Predictions of a model fitted to DFT for materials that may not exist (not simulated directly).

orthorhombic CsNdHgSe<sub>3</sub> [Cmcm] by ML-r²SCAN+rVV10 => shear modulus G 15.6 GPa
tetragonal TaCuZn<sub>2</sub> [P4mm] by ML-PBEsol + SOC => electrical resistivity at 300 K 11.9 micro-ohm cm
hexagonal C (0001)/CuInSe<sub>2</sub> (101) stack by ML-r²SCAN+rVV10 with HSE06 band edges (remark: this method failed a lab check) => Schottky barrier to the conduction band -0.14 eV
Rh<sub>2</sub>P/In<sub>2</sub>AsP (001) interface by ML-r²SCAN with HSE06 band edges (remark: this method failed a lab check) => Schottky barrier to the conduction band 0.00 eV
a-In<sub>0.41</sub>Zn<sub>0.37</sub>Ge<sub>0.22</sub>O<sub>1.425</sub> by ML-r²SCAN+rVV10 (remark: a learned potential made the glass) => ΔE<sub>f</sub> -1.71 eV atom⁻¹
LiTaSiO5 [P21/c] by ML-r²SCAN and HSE06 => static ε<sub>r</sub> 14.1
β-Ga<sub>2</sub>O<sub>3</sub>/β-Al<sub>1.25</sub>In<sub>0.5</sub>Ga<sub>0.25</sub>O<sub>3</sub> heterostructure, strained to β-Al<sub>0.75</sub>In<sub>0.5</sub>Ga<sub>0.75</sub>O<sub>3</sub> (001) by an ML model of a dielectric-dependent hybrid + SOC (remark: this method failed a lab check) => valence band discontinuity ΔE<sub>v</sub> (positive if higher in β-Ga<sub>2</sub>O<sub>3</sub>) 0.21 eV
Mg2Ni3Rh [P63/mmc] by ML-r2SCAN => incompressibility 140 GPa
triclinic ZrTa<sub>23</sub>AlC<sub>5</sub> [P1] by ML-r2SCAN => estimated band gap 0.00 eV
Pt3Sn(111) on LiYF4(112) (scheelite structure) by ML-r²SCAN+rVV10 (remark: this method failed a lab check) => interface separation energy 0.46 J m⁻²
trigonal CuAl<sub>2</sub>Sn<sub>2</sub>P<sub>5</sub> [P3m1], neutral P vacancy (V<sub>P</sub>), under phosphorus-rich conditions by ML-r²SCAN+rVV10 => formation enthalpy 1.72 eV
monolayer ZrSe2 on PtTe by ML-r²SCAN+rVV10 with HSE06 band edges (remark: this method failed a lab check) => Schottky barrier to the conduction band 0.24 eV
Ca4YMg5 [P4/mmm] by ML-r2SCAN => Drude plasma energy ħΩ_p 4.33 eV
monoclinic Sb<sub>2</sub>O(TeO<sub>3</sub>)(TeO<sub>4</sub>) [C2/c] by ML-r²SCAN+rVV10, quasi-harmonic to first order => mean linear thermal expansion coefficient at room temperature from r2SCAN 14.4 10⁻⁶/K
In (101)/NaTaO<sub>3</sub> (010) (orthorhombic perovskite type) by ML-r²SCAN+rVV10 (remark: this method failed a lab check) => interface separation energy 0.46 J m⁻²
LuBO3 [R-3c], interstitial Lu, in the growth that favours it most by ML-r²SCAN with HSE06 band edges (remark: further charges may be stable) => formation energy ΔE<sub>f</sub> with the Fermi level at the center of the bandgap 4.46 eV